Machine-learning estimates, not calculations

At the estimated r2SCAN+rVV10 level, cubic TbHg(110) covered by cubic PdCu3(100) shows a work of separation of 2.97 J/m^2.
According to estimated r2SCAN+rVV10, cubic PbSe(110) covered by monoclinic BaBiO3(111) has a work of separation of 0.82 J/m^2.
At the estimated r2SCAN+rVV10 level, P-31c Ti3O(0001) on R-3m CdCl2(0001) (remark: this method failed a lab check: work of separation) shows a work of separation of 2.15 J/m^2.
According to estimated r2SCAN+rVV10, P6/mmm AlB2(0001) on Fm-3m ScB12(110) has a work of separation of 3.15 J/m^2.
According to estimated r2SCAN+rVV10, trigonal La2O2Se(01-11) covered by cubic SiGe(110) has a work of separation of 1.09 J/m^2.
At the estimated r2SCAN+rVV10 level, cubic GeTe(110) covered by orthorhombic LiB3O5(100) shows a work of separation of 0.54 J/m^2.
At the estimated r2SCAN+rVV10 level, antifluorite Ir2P(110) covered by orthorhombic YGe3(010) shows a work of separation of 3.52 J/m^2.
According to estimated r2SCAN+rVV10, body-centered tetragonal In(001) covered by A15 Cr3Si(110) has a work of separation of 3.13 J/m^2.
At the estimated r2SCAN+rVV10 level, Cmcm ZrGe2(010) on Fm-3m CaF2(111) (remark: this method failed a lab check: work of separation) shows a work of separation of 0.64 J/m^2.
According to estimated r2SCAN+rVV10, tetragonal Ba2PbO4(001) covered by L12 NbIr3(100) (remark: this method failed a lab check: work of separation) has a work of separation of 2.28 J/m^2.
According to estimated r2SCAN+rVV10, Ni(001)/SrMoO3(110) (remark: this method has passed no lab check, and failed one on pairs that react) has a work of separation of 2.27 J/m^2.
According to estimated r2SCAN+rVV10, hexagonal Hf(0001) covered by tetragonal TaO2(100) has a work of separation of 3.2 J/m^2.
At the estimated r2SCAN+rVV10 level, CoAl(110)/B-ended HfB2(0001) (remark: this method has passed no lab check, and failed one on pairs that react) shows a work of separation of 4.53 J/m^2.
At the estimated r2SCAN+rVV10 level, WC-type ZrTe(11-20) covered by hexagonal Nb2GaC(0001) shows a work of separation of 2.74 J/m^2.
According to estimated r2SCAN+rVV10, rhombohedral PdCoO2(0001) covered by cubic YH2(110) has a work of separation of 4.42 J/m^2.
According to estimated r2SCAN+rVV10, I4/mmm SrGa4(103) on P-3m1 La2O3(0001) (remark: this method failed a lab check: work of separation) has a work of separation of 0.87 J/m^2.
According to estimated r2SCAN+rVV10, cubic Nb3Al2C(100) covered by orthorhombic Nb3B4(001) has a work of separation of 4.91 J/m^2.
According to estimated r2SCAN+rVV10, rhombohedral RbHoSe2(10-14) covered by rhombohedral RbLuS2(0001) has a work of separation of 0.29 J/m^2.
At the estimated r2SCAN+rVV10 level, tetragonal HfO2(100) covered by monoclinic Ta6S(10-1) (remark: this method failed a lab check: work of separation) shows a work of separation of 1.95 J/m^2.
At the estimated r2SCAN+rVV10 level, trigonal MgI2(0001) covered by bcc V(100) (remark: this method failed a lab check: work of separation) shows a work of separation of 0.39 J/m^2.
According to estimated r2SCAN+rVV10, orthorhombic Hf3AlN(021) covered by tetragonal Nb5Si3(100) has a work of separation of 3.87 J/m^2.
According to estimated r2SCAN+rVV10, P-31c Ti3O(0001) on Im-3m Na(110) has a work of separation of 1.36 J/m^2.
At the estimated r2SCAN+rVV10 level, CuPd(110)/NiSi(210) (remark: this method has passed no lab check, and failed one on pairs that react) shows a work of separation of 3.5 J/m^2.
At the estimated r2SCAN+rVV10 level, cubic BaO(100) covered by tetragonal Ba2OTe(001) shows a work of separation of 0.32 J/m^2.